These calculated values have been blurred a little, so none is exact

## HfZrO4 (Pc), lanthanum–titanium complex (La(Zr)–Ti(Hf)), an ordered alloy
approximate DFT-HSE06 results
remark: the host may rearrange around La_Zr–Ti_Hf(+1)
pairing energy (La(Zr)⁰ + Ti(Hf)⁺¹ ⇌ (La(Zr)-Ti(Hf))⁺¹, energy released on pairing): 0.52 eV

## wurtzite AlN (P63mc), beryllium–vacancy complex (Be(Al)–V(Al))
approximate DFT-HSE06 results
remark: Be_Al–v_Al can rearrange into a lower defect; v_Al can rearrange into a lower defect
pairing energy (Be(Al)⁻¹ + V(Al)⁰ ⇌ (Be(Al)-V(Al))⁻¹, energy released on pairing): 0.19 eV

## alpha-Al2O3, vacancy–vacancy complex (V(O)–V(O))
approximate DFT-HSE06 results
pairing energy (V(O)⁻¹ + V(O)⁰ ⇌ (V(O)-V(O))⁻¹, energy released on pairing): 1.3 eV

## MgO (Fm-3m), aluminum–aluminum complex (Al(Mg)–Al(Mg))
approximate DFT-HSE06 results
pairing energy (Fermi energy at the conduction band edge, energy released on pairing): -0.15 eV

## bixbyite In2O3 (Ia-3), fluorine–nitrogen complex (F(O)–N(O))
approximate DFT-HSE06 results
pairing energy (neutral defects, energy released on pairing): 1.2 eV

## CaF2 (Fm-3m), Y on Ca's site next to a vacancy of F
approximate DFT-HSE06 results
pairing energy (Y(Ca)⁺¹ + V(F)⁰ ⇌ (Y(Ca)-V(F))⁺¹, energy released on pairing): 0.13 eV

## zincblende AlAs (F-43m), carbon–hydrogen complex (C(As)–H(i))
approximate DFT-HSE06 results
pairing energy (C(As)⁻¹ + H(i)⁻¹ ⇌ (C(As)-H(i))⁻², energy released on pairing): 0.01 eV

## α-quartz GeO2 (P3121), P on Ge's site next to a vacancy of O
approximate DFT-HSE06 results
pairing energy (Fermi energy at mid-gap, energy released on pairing): -1.01 eV

## 4H-SiC (P63mc), As on Si's site next to O on C's site
approximate DFT-HSE06 results
pairing energy (neutral defects, energy released on pairing): 1.56 eV

## monoclinic HfO2 (P21/c), Y on Hf's site next to interstitial Cu
approximate DFT-HSE06 results
pairing energy (Y(Hf)⁻¹ + Cu(i)⁻¹ ⇌ (Y(Hf)-Cu(i))⁻², energy released on pairing): -0.01 eV

## beta-Si3N4, magnesium–phosphorus complex (Mg(Si)–P(Si))
approximate DFT-HSE06 results
pairing energy (neutral defects, energy released on pairing): 5.43 eV

## zincblende ZnSe, indium–lithium complex (In(Zn)–Li(Zn))
approximate DFT-HSE06 results
pairing energy (In(Zn)⁺¹ + Li(Zn)⁻¹ ⇌ (In(Zn)-Li(Zn))⁰, energy released on pairing): 0.22 eV